The numbers that follow are not calculations or measurements: all are machine-learned estimates of what the specified method would give. Some random noise has been added.

The relaxed film-substrate work of separation obtained with ML-estimated r²SCAN for a film of Cu(111) on Hf-terminated HfB2(0001) (aluminium diboride type) with sulfur at 7.8 atoms per nm² at the interface (remark: not checked against measurements) is 1.0 J/m^2.
We consider the interface between Be(0001) and Mo-terminated MoB2(0001) (rhombohedral MoB2 type) containing nitrogen at 11.2 atoms per nm² (remark: not checked against measurements), for which the ML-estimated r²SCAN interfacial work of separation (both surfaces relaxed, impurity retained by the one that binds it more strongly) is 2.94 J/m^2.
The value we adopt for the ML-estimated r²SCAN minimum segregation energy (interface minus semiconductor interior, at the most favourable site) of substitutional antimony in the interfacial region of Ir/Si(110) (remark: an idealized interface) is about -0.7 eV.
Note on a pair made of a nitrogen vacancy and a chlorine substitutional on nitrogen (V(N)–Cl(N)) in h-boron nitride: binding energy (positive if bound) for neutral defects with ML-estimated HSE06 is 4.40 eV.
ML-estimated r²SCAN puts the interfacial dopant segregation energy for the N_i defect at the interface of Si0.6Ca0.4O1.16N0.29 on SiGe(100) (remark: an idealized interface; a learned potential made the glass) at -0.55 eV.
Method: ML-estimated r²SCAN; property: dopant segregation energy; structure: indium at a site normally held by Ge sitting between the Zr2Rh (relaxed from COD 1524522) film and the Ge(111) surface (remark: an idealized interface); value: about -0.7 eV.
With ML-estimated r²SCAN, the interface segregation energy (lowest-energy interface site minus semiconductor bulk site) for the P_Si substitutional defect placed at the ScGe-on-Si(100) interface (remark: an idealized interface) is about -1.1 eV.
Note on a pair made of Hf replacing Mo and F replacing S in molybdenite (molybdenum disulfide) (P63/mmc): binding energy (positive if they attract) (between neutral defects) with ML-estimated HSE06 is 1.7 eV.
Going by ML-estimated r2SCAN+rVV10, the work of separation after relaxation for Pb(111) on CaMoO4(112) (scheelite type) with an amount of carbon equivalent to 1.29 ML between them (remark: this method failed a lab check: a work of adhesion's change between two substrates) should be 0.37 J/m^2.
For a vacant N site complexed with Sb on the N site in β-silicon nitride, we find the ML-estimated HSE06 binding energy (positive if they attract) (between neutral defects) to be 1.4 eV.
We report the ML-estimated HSE06 complex binding energy (neutral defects, > 0 is attractive) for Re on Cu's site next to interstitial F in Cu2O (Pn-3m) as 2.12 eV.
In ML-estimated r²SCAN, the interface segregation energy (referenced to the dopant inside the semiconductor, negative if the best interface site attracts it) associated with a single bismuth atom replacing Si at the SiGe(110) face beneath a layer of TiRh3 (remark: an idealized interface) is about -1.9 eV.
The ML-estimated HSE06 result for the binding energy Eb (neutral pair from neutral constituents, energy released on pairing) of the In–Pt complex (In_Si–Pt_i) in zinc blende SiGe (F-43m, cubic, ordered alloy structure) is 1.4 eV.
